Fd-3m Ge(111) on I41/amd ZrSiO4(100) was studied in ML-r2SCAN+rVV10 (remark: this method failed a lab check), where its work of separation equals 0.90 J/m².
a face-centered cubic Al (111)/polar orthorhombic ZrO2 (110) stack was studied in ML-r2SCAN+rVV10 (remark: this method failed a lab check), where its work of separation equals 1.37 J/m².
P63/mmc Zn(10-10) on 6H SiC(10-10) was studied in ML-r2SCAN+rVV10 (remark: this method failed a lab check), where its work of separation equals 2.84 J/m².
Within ML-r2SCAN+rVV10, an orthorhombic Sb2S3 (100)/orthorhombic GeAsSe (001) stack (remark: this method failed a lab check) is found to have a work of separation of 0.22 J/m².
P63/mmc Re(10-10) on Fm-3m SnF3(111) was studied in ML-r2SCAN+rVV10 (remark: this method failed a lab check), where its work of separation equals 1.17 J/m².
Within ML-r2SCAN+rVV10, Im-3m Ta(110) on Fm-3m PbSe(100) (remark: this method failed a lab check) is found to have a work of separation of 2.53 J/m².
Within ML-r2SCAN+rVV10, a tetragonal TlAlF4 (001)/cubic Bi4Si3O12 (100) stack (remark: this method failed a lab check) is found to have a work of separation of 0.30 J/m².
Within ML-r2SCAN+rVV10, a cubic TiRu (110)/orthorhombic LaLuO3 (001) stack (remark: this method failed a lab check) is found to have a work of separation of 2.45 J/m².
a rhombohedral NiS (11-20)/face-centered cubic Au (111) stack was studied in ML-r2SCAN+rVV10 (remark: this method failed a lab check), where its work of separation equals 1.32 J/m².
a cuprite Cu2O (110)/chalcopyrite CaGeN2 (001) stack was studied in ML-r2SCAN+rVV10 (remark: this method failed a lab check), where its work of separation equals 2.27 J/m².
Within ML-r2SCAN+rVV10, an orthorhombic SrSn (010)/rhombohedral Y6WO12 (11-20) stack (remark: this method failed a lab check) is found to have a work of separation of 1.12 J/m².
a monoclinic MoO2 (10-1)/monoclinic Y2GeO5 (10-1) stack was studied in ML-r2SCAN+rVV10 (remark: this method failed a lab check), where its work of separation equals 1.39 J/m².
a HfO2 (010) (Pbca)/hexagonal close-packed Lu (10-10) stack was studied in ML-r2SCAN+rVV10 (remark: this method failed a lab check), where its work of separation equals 3.06 J/m².
an orthorhombic Nb5B6 (010)/t-ZrO2 (100) stack was studied in ML-r2SCAN+rVV10 (remark: this method failed a lab check), where its work of separation equals 2.35 J/m².
Within ML-r2SCAN+rVV10, a hexagonal LiO (0001)/hexagonal Co (0001) stack (remark: this method failed a lab check) is found to have a work of separation of 1.84 J/m².
a trigonal Er2O2Se (0001)/trigonal Te (10-10) stack was studied in ML-r2SCAN+rVV10 (remark: this method failed a lab check), where its work of separation equals 0.35 J/m².
a cubic ZnSe (111)A/rhombohedral KLaO2 (10-14) stack was studied in ML-r2SCAN+rVV10 (remark: this method failed a lab check), where its work of separation equals 0.94 J/m².
Within ML-r2SCAN+rVV10, a rhombohedral Sb2Te2Se (0001)/pyrite-type PdSb2 (110) stack (remark: this method failed a lab check) is found to have a work of separation of 0.58 J/m².
Within ML-r2SCAN+rVV10, Pm-3m Ti3InN(100) on F-43m CdSe(110) (remark: this method failed a lab check) is found to have a work of separation of 1.59 J/m².
a tetragonal NbAs (001)/marcasite-type NiSb2 (110) stack, fit 4 was studied in ML-r2SCAN+rVV10 (remark: this method failed a lab check), where its work of separation equals 3.04 J/m².
a cubic NaBr (110)/tetragonal CuBSe2 (101) stack was studied in ML-r2SCAN+rVV10 (remark: this method failed a lab check), where its work of separation equals 0.48 J/m².
a ζ-Fe2N-type W2C (010)/cubic AlP (110) stack was studied in ML-r2SCAN+rVV10 (remark: this method failed a lab check), where its work of separation equals 2.94 J/m².
Im-3m Fe(100) on C2/c Y2MoO6(100) was studied in ML-r2SCAN+rVV10 (remark: this method failed a lab check), where its work of separation equals 1.56 J/m².
a monoclinic MoTe2 (001)/bixbyite Ho2O3 (100) stack was studied in ML-r2SCAN+rVV10 (remark: this method failed a lab check), where its work of separation equals 0.60 J/m².